Estimated by a model fitted to DFT

Q: What does ML-predicted r²SCAN+rVV10 give for hexagonal Ti3Se4(10-10)/cubic LiTl(110)?
A: The work of separation is 1.14 J/m².

Q: What does ML-predicted r²SCAN+rVV10 give for Pnma Ir2Si(001) on Pm-3m MgPd(110)?
A: The work of separation is 3.11 J/m².

Q: What does ML-predicted r²SCAN+rVV10 give for tetragonal ZrAl3(001)/tetragonal LaCuOSe(101) (remark: this method failed a lab check: work of separation)?
A: The work of separation is 1.43 J/m².

Q: What does ML-predicted r²SCAN+rVV10 give for the CuZn(110)/Ti2N(110) interface (remark: this method has passed no lab check, and failed one on pairs that react)?
A: The work of separation is 2.89 J/m².

Q: What does ML-predicted r²SCAN+rVV10 give for orthorhombic Sb2Se3(101)/cubic SrF2(110)?
A: The work of separation is 0.22 J/m².

Task: estimate the ML-predicted r²SCAN+rVV10 result for tetragonal TiAl3(001)/cubic BeS(110) (remark: this method failed a lab check: work of separation).
Answer: work of separation 1.15 J/m²

Task: estimate the ML-predicted r²SCAN+rVV10 result for cubic FeSi(110)/orthorhombic PtO2(100).
Answer: work of separation 4.21 J/m²

Q: What does ML-predicted r²SCAN+rVV10 give for cubic ScAuSn(110)/tetragonal CuInS2(110)?
A: The work of separation is 1.39 J/m².

Task: estimate the ML-predicted r²SCAN+rVV10 result for tetragonal NbTe4(110)/rhombohedral Ba3As2O8(01-15) (remark: this method failed a lab check: work of separation).
Answer: work of separation 0.33 J/m²

Q: What does ML-predicted r²SCAN+rVV10 give for tetragonal Ti2N(110)/tetragonal LaOF(101) (remark: this method failed a lab check: work of separation)?
A: The work of separation is 1.67 J/m².

Task: estimate the ML-predicted r²SCAN+rVV10 result for tetragonal CaMoO4(001)/tetragonal ZnP2(001).
Answer: work of separation 0.74 J/m²

Task: estimate the ML-predicted r²SCAN+rVV10 result for cubic HfW2(110)/cubic TaIr3(100).
Answer: work of separation 5.59 J/m²

Task: estimate the ML-predicted r²SCAN+rVV10 result for tetragonal HfH2(101)/tetragonal Nb21S8(100).
Answer: work of separation 2.64 J/m²

Q: What does ML-predicted r²SCAN+rVV10 give for cubic Ag(110)/orthorhombic Ru5Si3(010)?
A: The work of separation is 2.88 J/m².

Q: What does ML-predicted r²SCAN+rVV10 give for Fdd2 PtF4(110) on P63/mmc WS2(0001)?
A: The work of separation is 0.32 J/m².

Task: estimate the ML-predicted r²SCAN+rVV10 result for hexagonal NbGe2(10-10)/cubic AgSbF6(110) (remark: this method failed a lab check: work of separation).
Answer: work of separation 2.12 J/m²

Task: estimate the ML-predicted r²SCAN+rVV10 result for Sn(100) on B-ended NbB2(0001) (aluminium diboride structure) (remark: this method has passed no lab check, and failed one on pairs that react).
Answer: work of separation 1.63 J/m²

Task: estimate the ML-predicted r²SCAN+rVV10 result for tetragonal Ta3B2(100)/cubic V(100).
Answer: work of separation 5.37 J/m²

Task: estimate the ML-predicted r²SCAN+rVV10 result for orthorhombic W2C(010)/monoclinic ZnV2O6(001) (remark: this method failed a lab check: work of separation).
Answer: work of separation 2.39 J/m²

Task: estimate the ML-predicted r²SCAN+rVV10 result for the Na(110)/LaPO4(010) interface (remark: this method failed a lab check: a work of adhesion's change between two substrates).
Answer: work of separation 0.49 J/m²

Task: estimate the ML-predicted r²SCAN+rVV10 result for cubic Bi2Sn2O7(110)/cubic Rb2TeCl6(100).
Answer: work of separation 0.21 J/m²

Task: estimate the ML-predicted r²SCAN+rVV10 result for hexagonal Ni3N(10-11)/tetragonal TaO2(110).
Answer: work of separation 2.38 J/m²

Q: What does ML-predicted r²SCAN+rVV10 give for the Zn(0001)/HfGeO4(112) interface (remark: this method failed a lab check: a work of adhesion's change between two substrates)?
A: The work of separation is 1.08 J/m².

Q: What does ML-predicted r²SCAN+rVV10 give for tetragonal SnO2(100)/orthorhombic LiC(011)?
A: The work of separation is 0.82 J/m².